Values estimated by a neural network for real and hypothetical materials.

Li3HoSb2(10-10) surface (space group P-3m1, no. 164)
functional: ML-r2SCAN
surface energy: 0.74 J/m2

1L-Sb2Te3 on an IrO2(110) electrode
functional: ML-r2SCAN+rVV10
unrelaxed work of separation: 1.44 J/m²

4H-SiC with an a-BTmO3 overlayer
functional: ML-r2SCAN with hybrid band edges
remark: a learned potential made the glass; this method failed a lab check; 4f levels left out
electron barrier: 1.42 eV

Co2Si/4H-SiC(000-1) Schottky contact
functional: ML-r2SCAN with HSE06 band edges
remark: this method failed a lab check
electron barrier: 1.38 eV

Zn10Sn3O13 (space group P-3m1, no. 164)
functional: ML-r2SCAN
bulk modulus: 65 GPa

LaInS3 (space group Pnma, no. 62)
functional: ML-r2SCAN
electron effective mass: 0.64 m_e

1L-antimonene on a Re(0001) electrode
functional: ML-r2SCAN+rVV10 with HSE06 band edges
remark: this method failed a lab check
electron barrier: 0.76 eV

Ba2ZnSi2O7 (space group P-42_1m, no. 113), neutral missing oxygen atom, μ_O at the O-rich limit
functional: ML-r2SCAN
formation energy: 5.50 eV

Ba7Sn9O24 (space group R3m), Sn vacancy
functional: ML-r2SCAN with HSE06 band edges
remark: further charges may be stable
transition level above valence band (+1/0): 0.47 eV

hexagonal TiB2(0001)/cubic InAs(110)
functional: ML-r2SCAN+rVV10 with HSE06 band edges
remark: this method failed a lab check
electron barrier: -0.49 eV

InSnSbO6 (space group P-1), neutral Sb vacancy, Sb-rich
functional: ML-r2SCAN
formation energy: 11.91 eV

Y5Si3/SiGe(001) Schottky contact
functional: ML-r2SCAN with HSE06 band edges
remark: this method failed a lab check
electron barrier: 0.33 eV

a-Ge15Sb9Te69Se7 (at.%)
functional: ML-r2SCAN+rVV10
remark: a learned potential made the glass
density: 5.50 g/cm³

Mg6Ni16Si7 (space group Fm-3m, no. 225)
functional: ML-r2SCAN+rVV10
shear modulus: 86 GPa

VNi6AgRu3 (space group Cm, no. 8)
functional: ML-r2SCAN
formation energy: 0.05 eV/atom

HfIn2S(130) surface (space group P4_2/n, no. 86)
functional: ML-r2SCAN
work function: 3.94 eV

GaAl2N3 (space group Cm, no. 8), magnesium substitutional on gallium
functional: ML-DD-RSH-CAM
remark: further charges may be stable
transition level above valence band (0/-1): 1.19 eV

a-(ZrO2)0.895(Y2O3)0.105
functional: ML-r2SCAN+rVV10
remark: a learned potential made the glass
Young's modulus: 136 GPa

1L-ZrNCl on a Rh(111) electrode
functional: ML-r2SCAN+rVV10 with HSE06 band edges
remark: this method failed a lab check
electron barrier: 0.25 eV

a-SiO2/a-HfO2 (oxide layer: 50% Ca + 50% Pr)
functional: ML-r2SCAN
remark: a learned potential made the glass; this method failed a lab check; the HfO2 is largely crystalline
threshold shift: -0.777 V

Hf4Cd3Pb3S14 (space group Cmc2_1, no. 36)
functional: ML-r2SCAN+rVV10
formation energy: -1.24 eV/atom

BaSnGe(111) surface (space group Pnma, no. 62)
functional: ML-r2SCAN
surface energy: 0.43 J/m2

BaCuMgInSe4 (space group I-4), (110) surface
functional: an ML model of the study of adsorption in HSE06+D4 (starting from r2SCAN+rVV10's structures)
adsorption energy of H by HSE06+D4: 0.65 eV

a-Mg0.63Si0.37O1.031N0.226
functional: ML-r2SCAN with HSE06's shift
remark: a learned potential made the glass; this method failed a lab check
predicted Tauc gap: 4.80 eV

a-(La2O3)0.304(Al2O3)0.224(SiO2)0.4(Ta2O5)0.072
functional: an ML model of a learned potential
density: 4.78 g/cm³

TiCu2Al on Si(110), with segregated Pt
functional: ML-r2SCAN with HSE06 band edges
remark: this method failed a lab check
electron barrier: 0.54 eV

Li7NbIr4Ge4(110) surface (space group P-43m, no. 215)
functional: ML-r2SCAN+rVV10
surface energy: 1.46 J/m2

Zr2Ga/diamond(110) Schottky contact
functional: ML-r2SCAN with HSE06 band edges
remark: this method failed a lab check
electron barrier: 4.32 eV

rock-salt MgO(100)/rhombohedral SrZrN2(10-14) stack
functional: ML-r2SCAN+rVV10 with HSE06 band edges
valence offset (film less substrate): -2.55 eV

CuNb2O3(221) surface (space group P4/mmm, no. 123)
functional: ML-PBEsol
work function: 3.89 eV

BaYAl3SiO3N4(11-20) surface (space group P6_3mc, no. 186)
functional: ML-r2SCAN
ionization potential: 5.16 eV

La4PdN2(010) surface (space group Cmcm, no. 63)
functional: ML-LDA
surface energy: 0.85 J/m2